Properties predicted by machine learning for real and hypothetical materials

[ML-r2SCAN+rVV10] a-Al2O3-Y2O3-ZrO2-BaO (molar ratio 31.8:19.7:36.4:12.1) (remark: a learned potential made the glass): energy of formation ΔE_f = -3.52 eV/atom
[ML-r2SCAN+rVV10] a-ZnO-SnO2-In2O3-Ga2O3 (molar ratio 65.1:20.6:7.4:6.9) (remark: a learned potential made the glass): energy of formation ΔE_f = -1.69 eV/atom
[ML-r2SCAN] amorphous Zr65B20Si15 (remark: a learned potential made the glass): energy of formation ΔE_f = -0.38 eV/atom
[ML-r2SCAN+rVV10] amorphous As18Ti8Te61S13 (remark: a learned potential made the glass): energy of formation ΔE_f = -0.06 eV/atom
[ML-r2SCAN+rVV10] amorphous Hf75Ti25 oxide (remark: a learned potential made the glass): energy of formation ΔE_f = -3.64 eV/atom
[ML-r2SCAN] amorphous W62B36Ta2 (remark: a learned potential made the glass): energy of formation ΔE_f = 0.05 eV/atom
[ML-r2SCAN+rVV10] a-S44Ca19Si19As18 (remark: a learned potential made the glass): energy of formation ΔE_f = -0.91 eV/atom
[ML-r2SCAN+rVV10] amorphous B71Ca15S14 oxide (remark: a learned potential made the glass): energy of formation ΔE_f = -2.57 eV/atom
[ML-r2SCAN+rVV10] a-La2O3-HfO2-PbO-SiO2 (molar ratio 29.9:35.1:22.1:13) (remark: a learned potential made the glass): energy of formation ΔE_f = -3.35 eV/atom
[ML-r2SCAN+rVV10] amorphous Al2O3-doped Nb2O5 (7 mol% Al2O3) (remark: a learned potential made the glass): energy of formation ΔE_f = -2.85 eV/atom
[ML-r2SCAN+rVV10] amorphous Sc33Al29Zr21La17 oxide (remark: a learned potential made the glass): energy of formation ΔE_f = -3.61 eV/atom
[ML-r2SCAN+rVV10] a-GeO2-SiO2-B2O3 (molar ratio 69.1:24.5:6.4) (remark: a learned potential made the glass): energy of formation ΔE_f = -2.09 eV/atom